Approximate values from a learned model for known or invented materials:

With ML-r2SCAN with HSE06 band edges, we obtain for an Al interstitial (Al$_\text{i}$) in cadmium aluminum sulfide (space group Fd$\bar{3}$m) (remark: further charges may be stable) a (-1/0) thermodynamic transition level above the valence band edge of 3.18 eV.

Calculations on a N-on-S substitution (N$_\text{S}$) in RbSbS$_{2}$ (space group P$\bar{1}$) with ML-r2SCAN+rVV10 with HSE06 band edges (remark: further charges may be stable) yield a (-1/0) thermodynamic transition level above the valence band edge of 0.99 eV.

Calculations on a N-on-P substitution (N$_\text{P}$) in iridium triphosphide (space group Im$\bar{3}$) with ML-HSE06 (remark: further charges may be stable) yield a (-1/0) thermodynamic transition level above the valence band edge of 0.21 eV.

Calculations on a Mg-on-In substitution (Mg$_\text{In}$) in lithium selenoindate (space group Pna2$_{1}$) with ML-DD-RSH-CAM (remark: further charges may be stable) yield a (-1/0) thermodynamic transition level above the valence band edge of 0.78 eV.